Learned estimates of DFT results for known or invented materials (not calculations).

| Crystal | Space group | Theory | Density [g/cm³] |
|---|---|---|---|
| Nb5CoRh6 | #71 | ML-DFT (r2SCAN) | 10.4 |
| LaTiTaO6 | P-31m | ML-DFT (r2SCAN) | 6.35 |
| Fe2Pt2Ru | #12 | ML-DFT (r2SCAN) | 14.5 |
| rubidium zirconate (Rb2ZrO3) | #62 | ML-DFT (r2SCAN) | 4.30 |